Estimates for ideal, clean interfaces

film of pyrite-type PdSb2 (100) on cubic TbNiSb (100)
functional: ML-r2SCAN+rVV10
remark: this method failed a lab check: work of separation
ideal work of separation (W_sep): 1.8 J/m²

film of spinel ZnRh2O4 (110) on tetragonal NiSi3P4 (102)
functional: ML-r2SCAN+rVV10
ideal work of separation (W_sep): 2.7 J/m²

film of cubic ZrIr3 (100) on fcc Pd (111)
functional: ML-r2SCAN+rVV10
ideal work of separation (W_sep): 4.9 J/m²

Li(110) on LaOCl(001) (matlockite structure)
functional: ML-r2SCAN+rVV10
remark: this method failed a lab check: a work of adhesion's change between two substrates
separation work: 0.5 J/m²